Machine-learning estimates, not calculations

[ML-estimated hybrid DFT (HSE06)] monoclinic O2Zr, H interstitial complexed with a W-for-Zr substitution (remark: shallow levels aren't counted): transition level below conduction band (0/-1) = 0.81 eV
[ML-predicted hybrid DFT (HSE06)] HfO2 (Pca21), As on O's site next to interstitial H: binding energy (positive if they attract) (As_O(+5) + H_i(+1) → As_O–H_i(+6)) = -0.44 eV
[ML-hybrid DFT (HSE06)] GaN, Zn-for-Ga substitution complexed with a Mo-for-Ga substitution (remark: shallow levels aren't counted): transition level above valence band (+1/0) = 1.99 eV
[ML-estimated hybrid DFT (HSE06)] rutile O2Ti, Si_i diffusion, doubly positive: migration barrier = 1.05 eV
[ML-hybrid DFT (HSE06)] 4H-CSi, C vacancy complexed with a P-for-C substitution (remark: shallow levels aren't counted): transition level above valence band (+3/+1) = 1.09 eV
[ML-estimated hybrid DFT (HSE06)] rutile GeO2 (P4_2/mnm, tetragonal), H interstitial complexed with an Y-for-Ge substitution: binding energy (positive if they attract) (Fermi level at mid-gap) = 0.76 eV
[ML-estimated hybrid DFT (HSE06)] Si, vacancy-assisted diffusion of substitutional Pt on Si sites, singly positive: migration barrier = 1.42 eV
[estimated hybrid DFT (HSE06)] HfSiO4 (I41/amd), Cl on O's site next to a vacancy of Si: binding energy (positive if they attract) (Fermi level at the conduction band's bottom) = 1.58 eV
[estimated hybrid DFT (HSE06)] C (Fd-3m), interstitial N next to interstitial Na (remark: shallow levels aren't counted): transition level above valence band (+1/0) = 1.75 eV
[surrogate hybrid DFT (HSE06)] tetragonal SrTiO3 (I4/mcm), Be on Sr's site next to Li on Ti's site: binding energy (positive if they attract) (Be_Sr(+1) + Li_Ti(-1) → Be_Sr–Li_Ti(0)) = 0.56 eV
[ML-predicted DFT (r2SCAN)] corundum Al2O3, Zn_i diffusion, net charge 0: migration barrier = 1.44 eV
[surrogate hybrid DFT (HSE06)] ZnTe (F-43m), vacancy of Zn next to interstitial Na (remark: shallow levels aren't counted): transition level above valence band (+1/0) = 0 eV